Approximate values: calculated results with some random noise added.

Within approximate HSE06, the binding energy (positive if they attract) (between neutral defects) for a silicon–cadmium defect pair (Si_Ga–Cd_Ga) in GaN comes to 3.17 eV.
Within the approximate HSE06 approximation, the binding energy (positive if they attract) (between neutral defects) for In on Ga's site next to interstitial Li in beta-Ga2O3 (C2/m) takes the value about 0.7 eV.
For a nitrogen–magnesium defect pair (N_C–Mg_Si) in 4H-CSi, the approximate HSE06 binding energy (positive if they attract) (between neutral defects) is about 4.67 eV.
The predicted binding energy (positive if they attract) (between neutral defects) for a vacancy–zirconium defect pair (V_La–Zr_La) in hexagonal La2O3 (P-3m1, no. 164) (remark: the host may rearrange around Zr_La–v_La(0); a level of Zr_La(0) may be missing; the host may rearrange around v_La(0)), using approximate HSE06, is 4.3 eV.
When a selenium–magnesium defect pair (Se_As–Mg_Ga) in AsGa is treated with approximate HSE06, the binding energy (positive if they attract) (between neutral defects) is 2.08 eV.
Within approximate HSE06, the binding energy (positive if they attract) (between neutral defects) for Be on B's site next to C on B's site in BN (F-43m) comes to 6.9 eV.
Property: binding energy (positive if they attract) (between neutral defects); system: a copper–nitrogen defect pair (Cu_i–N_O) in m-HfO2; approximate HSE06 value: 4.06 eV.
What does approximate HSE06 give for the binding energy (positive if they attract) (between neutral defects) of N on C's site next to a vacancy of C in 3C-SiC (F-43m)? 1.12 eV.
Within approximate HSE06, the binding energy (positive if they attract) (between neutral defects) for Ag on Cd's site next to interstitial H in zinc-blende CdTe (F-43m) comes to about 2.22 eV.
Applied to a nitrogen–fluorine defect pair (N_O–F_O) in monoclinic HfO2 (P2_1/c, no. 14), approximate HSE06 gives the binding energy (positive if they attract) (between neutral defects) as about 4.05 eV.
The short answer is that the approximate HSE06 binding energy (positive if they attract) (between neutral defects) for N on O's site next to Zr on Sc's site in cubic Sc2O3 (Ia-3) is 3.7 eV.
The approximate HSE06 binding energy (positive if they attract) (between neutral defects) for an yttrium–calcium defect pair (Y_Al–Ca_Al) in alpha-Al2O3 is 0.52 eV.
Applied to a zirconium–hafnium defect pair (Zr_Al–Hf_Al) in AlN, approximate HSE06 gives the binding energy (positive if they attract) (between neutral defects) as 1.46 eV.
The binding energy (positive if they attract) (between neutral defects) that approximate HSE06 assigns to a copper–arsenic defect pair (Cu_Ga–As_Ga) in AsGa is 1.3 eV.
For Se on Si's site next to Te on Si's site in diamond cubic Si (Fd-3m), approximate HSE06 gives the binding energy (positive if they attract) (between neutral defects) as 1.9 eV.
The approximate HSE06 binding energy (positive if they attract) (between neutral defects) for Mg on Zn's site next to Sn on In's site in InGaZnO4 (P2/m, an ordered alloy) is 0.13 eV.
We consider Zn on Al's site next to a vacancy of O in α-Al2O3 (R-3c), for which the approximate HSE06 binding energy (positive if they attract) (between neutral defects) is 4.6 eV.
Approximate HSE06 puts the binding energy (positive if they attract) (between neutral defects) for a silicon–beryllium defect pair (Si_Al–Be_Al) in AlAs at 1.9 eV.
